Estimates from a network trained on simulations for real and hypothetical materials (not simulated directly).

a-Si₂₅Ta₇.₆Ti₃.₆O₃₈.₉N₂₄.₉ | an ML model of a learned potential | density (d) 3.96 g/cc
orthorhombic Mg₂MnAl₃Ga₃Rh₃ in Pmma | ML-DFT (r2SCAN) | bulk modulus 120 GPa
tetragonal ScNiAgGe in P4/nmm | ML-DFT (r2SCAN) | ħω_p 4.25 eV
(213̄2)-oriented hexagonal La₃SSb₅ surface in P6₃/mcm | ML-r2SCAN+rVV10 | specific surface energy 0.78 J/m^2
interface of BaHf₀.₇₅Ge₀.₂₅O₃ with Sr₀.₅Pb₀.₅Zr₀.₅Ge₀.₅O₃ grown on BaSn₀.₅Ti₀.₅O₃(001) | an ML model of a dielectric-dependent hybrid with spin–orbit coupling (remark: this method failed a lab check) | valence band lineup (BaHf₀.₇₅Ge₀.₂₅O₃ measured from Sr₀.₅Pb₀.₅Zr₀.₅Ge₀.₅O₃) -1.05 eV
monolayer phosphorene on Al(111) | ML-r2SCAN+rVV10 | ideal work of separation (unrelaxed) 0.70 J/m^2
orthorhombic CaTa₂Al₂SiIr₄Pd in Amm2 | ML-hybrid DFT (HSE06) | predicted E_gap 0.00 eV
W₃Ir electrode on a-Al₂O₃, with 4.5 interfacial O atoms per nm² | ML-DFT (r2SCAN) (remark: a learned potential made the glass) | work of separation W_sep without relaxation 2.23 J/m^2